Surrogate-model predictions for materials that may not exist

With ML-r2SCAN, we obtain for Cr2 Ge2 Mn1 Ti1 V1 in P-1 an ωp of 1.93 eV.
With ML-r2SCAN, we obtain for Ir1 La4 Mn3 in Pmm2 an ωp of 1.97 eV.
Calculations on Al15 La2 Ru3 Sr4 in Pbcm with ML-r2SCAN yield an ωp of 2.05 eV.
Calculations on Cu3 Ga2 Y1 in P6_3/mmc with ML-r2SCAN yield an ωp of 5.41 eV.
With ML-r2SCAN, we obtain for Ba1 Pt2 Y3 in P6/mmm an ωp of 2.87 eV.
With ML-r2SCAN, we obtain for Au6 Ca4 Pd7 in Im-3m an ωp of 3.91 eV.
Calculations on Al2 Bi12 Cu6 Fe3 Pb1 in P1 with ML-r2SCAN yield an ωp of 2.48 eV.
Calculations on La3 Mo1 Pd24 in Pm-3m with ML-r²SCAN, from the Fermi surface yield a direction-averaged plasma frequency of 3.06 eV.
With ML-r2SCAN, we obtain for Ga10 Hf3 Mn3 Rh15 Zr3 in Fm-3m an ωp of 2.56 eV.
With ML-r2SCAN, we obtain for Al9 Sc1 Y1 Zr1 in R-3m an ωp of 4.04 eV.
Calculations on ordered Ti0.25Hf0.75Rh in P4/mmm with ML-r2SCAN yield an ωp of 5.15 eV.
With ML-r2SCAN, we obtain for Ag4 La1 Mg2 Y1 in R-3m an ωp of 4.40 eV.
With ML-r2SCAN, we obtain for Hf1 N7 Ti6 in R-3 an ωp of 6.38 eV.
Calculations on Mn1 Pa1 Si4 Ta1 Ti1 in P2_1/m with ML-r2SCAN yield an ωp of 1.92 eV.
Calculations on Ag1 Al9 Sr1 in P6_3/mmc with ML-r2SCAN yield an ωp of 5.04 eV.
With ML-r2SCAN, we obtain for As8 Ba4 Ir3 Si1 in P2_1/m an ωp of 2.55 eV.
With ML-r2SCAN, we obtain for Au1 B8 P8 Si15 in C2 an ωp of 1.82 eV.
With ML-r2SCAN, we obtain for ordered Ta1.5Nb0.5Mo in Fmm2 an ωp of 7.04 eV.
With ML-r2SCAN, we obtain for Al6 In1 Zn1 in P4/mmm an ωp of 9.91 eV.
With ML-r2SCAN, we obtain for Ge6 Ho4 Ir7 in Im-3m an ωp of 2.61 eV.
Calculations on Cr1 Ga1 P1 Sc1 in P-3m1 with ML-r2SCAN yield an ωp of 2.38 eV.
With ML-r²SCAN+rVV10, we obtain for As2 S3 Sc4 in C2 an ωp of 1.52 eV.
With ML-r2SCAN, we obtain for Ag4 Al16 Ir3 Ru1 Y8 in Amm2 an ωp of 2.74 eV.
With ML-r2SCAN, we obtain for Sr5Ga4 in I-42m an ωp of 1.77 eV.
Calculations on Ba3 In8 Mg3 in Immm with ML-r2SCAN yield an ωp of 2.99 eV.
Calculations on Ga2 Mg6 Pd1 in P-62m with ML-r2SCAN yield an ωp of 5.49 eV.
Calculations on C2 Cu2 In1 in P4_2/mnm with ML-r2SCAN yield an ωp of 4.22 eV.
Calculations on Ca3 Rh1 in Pnma with ML-r2SCAN yield an ωp of 2.55 eV.
With ML-r2SCAN, we obtain for Lu2 Rh12 Se7 in P-6 an ωp of 1.72 eV.
Calculations on As5 Cu1 Ge1 Ni9 Zr2 in P-4m2 with ML-r2SCAN yield an ωp of 3.04 eV.
With ML-r2SCAN, we obtain for La2 Ni6 Sb1 in C2/m an ωp of 2.52 eV.
With ML-r2SCAN, we obtain for Al28 Cu9 Ni3 O21 Pt13 in P4mm an ωp of 3.02 eV.